ML estimates (not calculations):

When Mn2Cu6SnIr (space group C2/m) is calculated with ML-DFT-r2SCAN, the estimated E_gap is 0.0 eV.
We ran ML-DFT-r2SCAN on a neutral niobium vacancy in Nb4Nd5PdTe14 (space group Amm2) (in the niobium-rich limit) and found that its ΔE_f is 2.2 eV.
We ran ML-r2SCAN+rVV10 on Au3Se11Te2W3 (space group R3m) and found that its plasma frequency ω_p is 1.2 eV.
We ran ML-r2SCAN+rVV10 on amorphous Ge39P12As27S22 (remark: a learned potential made the glass) and found that its Young's modulus is 45 GPa.